Estimated by a model fitted to DFT

Crystal & Space group & Case & Functional & Remark & Result \\
\hline
monoclinic HfO2 & P21/c & interstitial F atom adjacent to a single Nb atom replacing Hf & ML-HSE06 & - & binding energy for all-neutral constituents 2.83 eV \\
B4 ZnO & - & Sn on Zn's site next to Y on Zn's site & ML-estimated HSE06 & - & binding energy for E_F pinned at the conduction band's bottom -0.03 eV \\
SiC & F-43m & As migration by the vacancy mechanism, 3C, on C's site, paired with a vacancy of C, charge -1 & ML-estimated r2SCAN & - & migration barrier 4.37 eV \\
Al2O3 & C2/m & interstitial tungsten diffusion, θ-phase, charge +4 & estimated r2SCAN & - & diffusion barrier 1.74 eV \\
HfZrO4 & Pc & Ta-on-Zr substitution and Ca on the Hf sublattice on neighbouring sites, an ordered alloy & estimated HSE06 & shallow levels aren't counted & -3/-5 thermodynamic level below the CBM 0.09 eV \\
ZrO2 & P42/nmc & Fe on Zr moving with a neighbouring V_Zr carrying total charge -3, tetragonal & ML-predicted r2SCAN & - & energy barrier for diffusion (excluding formation) 3.06 eV \\
SiO2 & P3221 & Te atom at an interstitial site [+1], α-quartz & surrogate HSE06 & - & migration barrier 0.53 eV \\
beta-Ga2O3 & C2/m & Te on O's site next to Ti on Ga's site & ML-predicted HSE06 & - & fixed-charge binding energy (q = +3) -0.57 eV \\
h-BN & P63/mmc & Nb on B's site next to a vacancy of B & ML-estimated HSE06 & - & binding energy associated with Nb_B(+1) + v_B(-1) → Nb_B–v_B(0) 3.99 eV \\
bixbyite In2O3 & Ia-3 & Ca_In-F_i complex & ML-estimated HSE06 & shallow levels aren't counted & E(-1/-2) − E_VBM 1.56 eV \\
zinc-blende InP & - & 1NN complex of the In monovacancy with B substituting for In & ML-HSE06 & shallow levels aren't counted & +1/0 transition level relative to the CBM (downward) 1.13 eV \\
rutile GeO2 & - & one H atom in an interstitial position paired with Fe occupying one Ge site at nearest-neighbour distance & estimated HSE06 & - & reaction energy gain for Fe_Ge(-1) + H_i(+1) → Fe_Ge–H_i(0) 0.64 eV \\
wurtzite GaN & P63mc & P substituting for Ga next to Sc on the Ga site & surrogate HSE06 & - & fixed-charge binding energy for P_Ga(+2) + Sc_Ga(0) → P_Ga–Sc_Ga(+2) 0.19 eV \\
beta-Si3N4 & P63/m & 1NN complex of substitutional Nb on the Si site with Re occupying one Si site & surrogate HSE06 & - & binding energy of the complex formed via Nb_Si(+1) + Re_Si(+2) → Nb_Si–Re_Si(+3) -0.95 eV \\
Si & - & Hf_i^+4, diamond-cubic & ML-r2SCAN & - & migration barrier 1.69 eV \\
germanium & - & vacancy of Ge next to interstitial Co & ML-predicted HSE06 & shallow levels aren't counted & position of the -1/-2 level above the VBM 0.44 eV \\
zinc-blende SiGe & F-43m & complex of substitutional oxygen on the germanium sublattice and a vacant germanium site, an ordered alloy & ML-HSE06 & shallow levels aren't counted & ε(+1/0) above the valence band maximum 0.2 eV \\
ZnSe & F-43m & Mo(Zn) diffusing via V(Zn) carrying total charge -1, zinc-blende & ML-r2SCAN & - & kinetic barrier to long-range diffusion 1.75 eV \\
2H-WSe2 & - & indium atom occupying a tungsten site beside indium on the tungsten site & surrogate HSE06 & shallow levels aren't counted & ε(-2/-3) referenced to the valence band edge 1.12 eV \\
zinc-blende GaP & - & complex of nitrogen replacing a phosphorus atom and a C_i interstitial & ML-HSE06 & - & binding energy of the neutral pair 1.29 eV \\
2H-MoS2 & - & nearest-neighbour pair of the H_i defect and one Na atom in place of a host Mo atom & surrogate HSE06 & - & association energy for Na_Mo(-2) + H_i(+1) → Na_Mo–H_i(-1) 1.64 eV \\
CaF2 & Fm-3m & gallium migration by the interstitial mechanism, fluorite-type, charge +3 & surrogate r2SCAN & - & migration barrier 1.89 eV \\